Predictions of a model fitted to DFT for possibly hypothetical materials (not first-principles results).

Compound  Symmetry  System  Functional  Remark  net magnetic moment of the vacancy supercell relative to the pristine supercell [μ_B]
orthorhombic CuNiAg<sub>14</sub>Sn<sub>2</sub>Au  Cmce, orthorhombic  neutral Ni monovacancy (V<sub>Ni</sub>)  ML-r²SCAN  -  0.004
trigonal Ba<sub>4</sub>Mg<sub>2</sub>O<sub>9</sub>  P321, trigonal  neutral O monovacancy (V<sub>O</sub>)  ML-r²SCAN  -  -0.017
Ag4Te5Se  Pmmn  neutral Ag vacancy  ML-r²SCAN  -  -0.001
Ag3SiO4  R3c  neutral O vacancy  ML-r²SCAN  -  -0.050
Sr7EuPt8Se2S14  Cmcm  neutral S vacancy  ML-r²SCAN+rVV10  -  0.004
hexagonal V<sub>8</sub>GaC<sub>4</sub>  P6<sub>3</sub>/mmc, hexagonal  neutral C monovacancy (v<sub>C</sub>)  ML-r²SCAN  -  0.002
tetragonal Co<sub>2</sub>Pd<sub>9</sub>Cu  P4/mmm, tetragonal  neutral Cu monovacancy (V<sub>Cu</sub>)  ML-r²SCAN  -  0.073
triclinic La<sub>6</sub>Ce<sub>3</sub>Tl<sub>9</sub>Zn<sub>4</sub>Cd<sub>2</sub>Se<sub>24</sub>  P-1, triclinic  neutral Ce monovacancy (V<sub>Ce</sub>)  ML-r²SCAN+rVV10  -  0.082
Hf7SnO16  I-4m2  neutral O vacancy  ML-r²SCAN  -  -0.006
monoclinic Cd<sub>2</sub>Sb<sub>2</sub>O<sub>7</sub>  C2/m, monoclinic  neutral O monovacancy (V<sub>O</sub>)  ML-r²SCAN  -  0.001
monoclinic Nd<sub>2</sub>Si<sub>2</sub>O<sub>7</sub>  P2<sub>1</sub>/c, monoclinic  neutral O monovacancy (V<sub>O</sub>)  ML-r²SCAN  4f moments left out  0.002
rhombohedral RuZr<sub>2</sub>Al<sub>4</sub>C<sub>6</sub>  R-3m, rhombohedral  neutral C monovacancy (V<sub>C</sub>)  ML-r²SCAN  -  0.001
orthorhombic Nb<sub>2</sub>Pd<sub>8</sub>Ge  Immm, orthorhombic  neutral Nb monovacancy (V<sub>Nb</sub>)  ML-r²SCAN  -  0.001
trigonal KPt<sub>2</sub>Se<sub>3</sub>  P-3m1, trigonal  neutral Se monovacancy (V<sub>Se</sub>)  ML-r²SCAN+rVV10  -  -0.002
cubic ordered AlSb<sub>0.125</sub>As<sub>0.875</sub>  F-43m, cubic  neutral Al monovacancy (V<sub>Al</sub>)  ML-r²SCAN  -  0.004
triclinic Na<sub>16</sub>Zn<sub>8</sub>Al<sub>16</sub>Se<sub>39</sub>  P1, triclinic  neutral Zn monovacancy (V<sub>Zn</sub>)  ML-r²SCAN+rVV10  -  0.000
orthorhombic ScMnNi  Pnma, orthorhombic  neutral Mn monovacancy (V<sub>Mn</sub>)  ML-r²SCAN  -  3.262
orthorhombic Sr<sub>2</sub>VN<sub>3</sub>  Cmce, orthorhombic  neutral N monovacancy (v<sub>N</sub>)  ML-r²SCAN  -  0.854
tetragonal BeHgSe<sub>2</sub>  I-42d, tetragonal  neutral Se monovacancy (V<sub>Se</sub>)  ML-r²SCAN+rVV10  -  0.001
triclinic Fr<sub>4</sub>YIn<sub>3</sub>S<sub>8</sub>  P1, triclinic  neutral S monovacancy (V<sub>S</sub>)  ML-r²SCAN  -  0.000
KSr3S2Ta2O12  Pn-3  neutral O vacancy  ML-r²SCAN  -  0.006
AgAlSe2  R-3m  neutral Al vacancy  ML-r²SCAN+rVV10  -  0.668
BaNb7O9  P4/mmm  neutral O vacancy  ML-r²SCAN  -  0.005